In5Ag6 (space group #2) by ML-DFT-r2SCAN -> absorptive part of the interband relative permittivity at 2 eV 15.9